| Crystal | Functional | Remark | Work per unit area to separate the interface into two free surfaces [J m-2] |
|---|---|---|---|
| chromium(100) [Im3̄m]/rubidium iodate (112̄0) [R3m] | ML-r2SCAN+rVV10 | this method failed a lab check | 2.99 |